Approximate values: calculated results with some random noise added.

With approximate HSE, the binding energy (positive if they attract) (between neutral defects) for the Va_Zn–Va_Se center in ZnSe is 3.58 eV.
Approximate HSE migration barrier (in all three dimensions) for Sn migration by the interstitial mechanism in MgO (Fm-3m, rock-salt, charge +2): 1.76 eV.
The approximate r²SCAN segregation energy (from the interior of AlAs) for Sb in place of As at the interface of AlAs on GaAs(001) (1.56×10¹⁴ per cm²) is about -0.36 eV.
For gallium substituted for germanium or silicon at the interface of Si0.5Ge0.5 grown on Si(110) (0.6×10¹⁴/cm²) (remark: the alloy is an ordered stand-in), approximate r²SCAN gives the segregation energy (from the interior of Si) as -0.31 eV.
With approximate HSE, the segregation energy (from the interior of Al0.5Ga0.5As) for F as an interstitial at the interface of Al0.5Ga0.5As on GaAs(001) (1.56×10¹⁴ per cm²) is -0.05 eV.
What does approximate r²SCAN give for the segregation energy (from the interior of In0.5Ga0.5As) of O in place of As or P at the interface of In0.5Ga0.5As on InP(001) (1.43×10¹⁴ per cm²)? -0.3 eV.
Going by approximate r²SCAN, the migration barrier (in all three dimensions) for W migration by the interstitial mechanism in BAs (F-43m, zinc-blende, charge 0) (remark: In r2SCAN the search met a form with two or more host atoms on other elements' sites, 2.8 eV under the path's top) should be 3.2 eV.
If you need the migration barrier (in all three dimensions) for Al_i diffusion in GaP (1+ charge state), approximate HSE gives about 0.9 eV.
For a system consisting of P vacancy in zinc-blende GaP (F-43m) (remark: v_P can rearrange into a lower defect), the approximate HSE metastable transition level below conduction band (+2/+1) is 1.8 eV.
This section concerns Se substituting for Si in the film (site 6, 7 Ti and 2 Si neighbors) of the amorphous Ti0.50Si0.50/Si contact (wide sample 3), whose shift of the electron barrier in approximate r²SCAN (VASP, unrelaxed) is about 0.0 eV.
Estimated migration barrier (in all three dimensions) for diffusion of In-site Fe via In vacancies in InP (3- charge state, unpaired electrons: 5) (approximate r²SCAN): about 1.25 eV.
The entry for the H_i–N_O center in InGaZnO4 (P2/m, monoclinic, alloy in an ordered configuration) records the approximate HSE binding energy (positive if they attract) (between neutral defects) as about 2.22 eV.
Approximate r²SCAN predicts the upper bound on the migration barrier (in all three dimensions) for N_i diffusion in WSe2 (P63/mmc, hexagonal, bulk 2H, 1- charge state) to be about 4.4 eV.
The approximate HSE06+SOC number for the hole barrier from the first layer into the second of the In0.4375Ga0.5625As0.4375Sb0.5625–Ga0.0625In0.9375As heterointerface grown on InAs(001) is about 0.56 eV.
According to approximate r²SCAN, the upper bound on the migration barrier (in all three dimensions) for Ar_i diffusion in InGaZnO4 (P2/m, monoclinic, ordered crystalline, neutral charge state) equals 3.21 eV.
What does approximate r²SCAN give for the lowest energy found relative to the nearest pair (charge +2, 3.61 Å apart) of F on O's site next to Nb on Zr's site in monoclinic ZrO2 (P21/c)? about -0.19 eV.
System: Co_i diffusion in GaN (1+ charge state, unpaired electrons: 2); functional: approximate HSE; migration barrier (within the (0 0 1) plane): 1.17 eV.
